Estimates, from a fitted model

Columns: ML-estimated band gap E_g [eV]; ML-estimated thermal conductivity [W/(m K)]; ML-estimated volume per atom [Å³]
K2Pd4O9 = 1.25 6.3 14.5
RbCaGdS3 (Cmcm) = 3.81 1.8 27
KSb3S2O12 = 4.31 1.9 14.7
Nd2Ti3CuO10 = 2.40 2.0 11.7
KTbMgS3 = 3.60 2.1 25
RbAg5Te3 = 0.61 0.19 27
Ag1.75Cu0.25S = 1.12 0.29 19.0
Y2Si3S9 = 3.31 2.0 23
Cd3As0.59P1.41 = 0.36 1.8 24
Zn0.05Cd0.95Se = 1.76 4.5 28
Er(GaS2)3 = 2.82 1.3 21
SrMoSeO6 = 3.67 1.8 14.6
CsZnInSe3 = 2.53 0.8 31
Sr3Sn1.21Bi1.79Se8 = 1.01 0.45 29
LiFe(IO3)4 = 2.50 1.6 14.1
Rb2Si0.2Ag2Ge0.8S4 = 2.81 0.44 26